However they are worded, all statements below give machine-learned estimates of the named method's results, not calculations or measurements. Some random noise has been added.

If you need the work of separation after relaxation for the Sn(100)-on-Fe2P-type Pd2Si(11-21) interface carrying 1.25 ML of Zr (remark: this method has passed no lab check, and failed one on pairs that react), surrogate r2SCAN+rVV10 gives 3.0 J/m2.
At the surrogate r2SCAN+rVV10 level, the relaxed film-substrate work of separation for an interface holding C impurities at 4.8e14 cm⁻² between Ru(0001) and rock salt-type ZrC(110) (remark: this method has passed no lab check, and failed one on pairs that react) is about 4.1 J/m2.
If you need the relaxed adhesion energy (work per area to split the interface, minimized over which surface keeps the impurity) for Ta(110) on orthorhombic perovskite-type YAlO3(100) with 2.6e14 atoms/cm² of Cl where the two meet (remark: this method failed a lab check: a work of adhesion's change between two substrates), surrogate r2SCAN+rVV10 gives 1.16 J/m2.
Modelling the CoAl(110)-on-TiO2(101) (rutile type) interface carrying a sheet density of 1.2e15 F atoms per cm² (remark: this method failed a lab check: a work of adhesion's change between two substrates) with surrogate r2SCAN+rVV10, one finds that the work of separation is about 0.9 J/m2.
For the relaxed separation work for the RuAl(110)/HfO2(210) (polar orthorhombic hafnia type) boundary decorated with 1.1e15 atoms/cm² of O (remark: not checked against measurements), the surrogate r2SCAN value is about 1.62 J/m2.
We consider an interface holding S at a dose of 8.7e14 cm^-2 between Co(0001) and ZrO2(001) (baddeleyite type) (remark: not checked against measurements), for which the surrogate r2SCAN relaxed interfacial work of separation is 0.11 J/m2.
Turning to Pd(111)/ZrO2(210) (polar orthorhombic hafnia type) with a sheet density of 3.4e14 H atoms per cm² between film and substrate (remark: not checked against measurements), the surrogate r2SCAN work of separation amounts to about 1.0 J/m2.
Q: What is the surrogate r2SCAN+rVV10 work of separation for a film of Cu(111) on HfO2(111) (baddeleyite type) with 1.0e15 atoms/cm² of B at the interface (remark: this method failed a lab check: a work of adhesion's change between two substrates)? A: 0.9 J/m2.
In the surrogate r2SCAN description of rhombohedral trifluoride-type AlF3(01-12) covered first with 7.3e14 Mn atoms per square centimetre and then with Sn(100) (remark: not checked against measurements), the relaxed work of separation (impurity left on the energetically preferred surface) is about 0.2 J/m2.
